Every entry in this file is a machine-learned estimate of what the listed functional would return, not a calculated or measured result. Some random noise has been added.

Result for β-YF3-type YF3(111) coated with Au(001), with 9.2 S atoms per square nanometre at the boundary (remark: not checked against measurements), estimated r2SCAN level, work of separation (relaxed, with the impurity staying on whichever surface gives the lower energy): 0.03 J/m2.
With exchange and correlation described by estimated r2SCAN+rVV10, the relaxed separation work (lower of the values for leaving the impurity on the film or on the substrate) for the Pd(001)/β-silicon nitride-type Si3N4(0001) junction incorporating 4.0 S atoms per square nanometre (remark: this method failed its lab check) is 1.0 J/m2.
The short answer is that the estimated r2SCAN relaxed separation work for a layer of Ag(001) on a substrate of polar orthorhombic hafnia-type HfO2(210) with a sheet density of 7.9e14 F atoms per cm² sandwiched between them (remark: not checked against measurements) is 1.22 J/m².
With the estimated r2SCAN functional, the relaxed interfacial work of separation for TiN(001) in contact with NbB(010) (CrB structure) across an interface containing 6.0 O atoms per square nanometre (remark: not checked against measurements) works out to 1.0 J/m2.
At the estimated r2SCAN level, the film-substrate work of separation (including relaxation, with the impurity remaining on the surface where it is more stable) for the interface between W(110) and Fe2P-type Pd2Si(0001) containing a sheet density of 1.1e15 O atoms per cm² (remark: not checked against measurements) is 0.8 J/m2.
The estimated r2SCAN functional places the relaxed work of separation for Bi(0001) deposited over 11.8 atoms/nm² of C on Fe2P-type Pd2Si(0001) (remark: not checked against measurements) at 0.27 J/m2.
In this work, the relaxed adhesion energy (work per area to split the interface, minimized over which surface keeps the impurity) for Sn(100) on B-ended ScB2(11-21) (aluminium diboride structure) with 2.9e14 atoms/cm² of O trapped beneath the film (remark: not checked against measurements) at the estimated r2SCAN level is 1.41 J/m2.
Applied to NiAl(110) bonded to MoB(110) (α-MoB structure) with Cl at 0.61 monolayer coverage in between (remark: this method has passed no lab check, and failed one on pairs that react), estimated r2SCAN+rVV10 gives the relaxed interfacial work of separation as 0.8 J/m².
Property: work of separation after relaxation; system: an interface holding 10.4 atoms of F per square nanometre between TiN(001) and MoB(112) (α-MoB structure) (remark: not checked against measurements); estimated r2SCAN value: about 0.54 J/m2.
We consider the Cr(110)/niobium monoxide-type NbO(110) stack with H at 0.17 monolayer coverage between the layers (remark: this method has passed no lab check, and failed one on pairs that react), for which the estimated r2SCAN+rVV10 relaxed work of separation (cost per unit area of detaching the film, with the impurity on the more favourable face) is 3.14 J/m2.
This section concerns an interface holding H at a dose of 1.3e15 cm^-2 between Ce(111) and α-MoB-type MoB(110) (remark: this method has passed no lab check, and failed one on pairs that react), whose relaxed work of separation (cost per unit area of detaching the film, with the impurity on the more favourable face) in estimated r2SCAN+rVV10 is 3.00 J/m².
At the estimated r2SCAN level, the work of separation (relaxed, with the impurity staying on whichever surface gives the lower energy) for Sb(0001) on S-ended Ti2SC(0001) (211 MAX structure) with 9.4 atoms of H per square nanometre trapped beneath the film (remark: not checked against measurements) is 0.2 J/m2.
For MoO2(100) (tugarinovite structure) covered first with 3/4 ML of F and then with Cu(111) (remark: this method has passed no lab check, and failed one on pairs that react), the relaxed work of separation expected from estimated r2SCAN+rVV10 is about 1.35 J/m².
We consider a film of NiAl(110) on molybdenum disilicide-type WSi2(001) with Al impurities at 8.5e14 cm⁻² at the interface (remark: not checked against measurements), for which the estimated r2SCAN relaxed separation work (lower of the values for leaving the impurity on the film or on the substrate) is 2.2 J/m².
